Approximate values from a learned model for known or invented materials:

When the TbTi₂Zn₆(112̄1) surface (space group P6/mmm) is calculated with ML-r2SCAN, the surface energy σ is 1.5 J/m².